Estimates, from a fitted model

Sample: Sm0.2Tb0.8 intermetallic. Known ML-estimated electrical resistivity ρ: 120 μΩ cm.